ML estimates for materials that may not exist (not first-principles results):

[ML-r2SCAN+rVV10 with HSE06 band edges] P-3m1 Hf2N2S(0001) on a P63/mmc MoTe2(0001) substrate, coincidence cell 2: conduction offset (film less substrate) = -0.15 eV
[ML-r2SCAN meta-GGA] hexagonal B1 Ga2 O12 P3 (space group P63/m): net moment = 0.000 μB/atom
[ML-r2SCAN meta-GGA] rhombohedral Ni7 Sn2 Sr3 (space group R-3m): absorption of a small sphere in water (700 to 1350 nm) = 6.15 μm²/μm³
[ML-r2SCAN+rVV10] monoclinic Ga1 Mn3 P4 Se3 V3 (space group C2/c): permittivity at 633 nm (ε1) = 8.0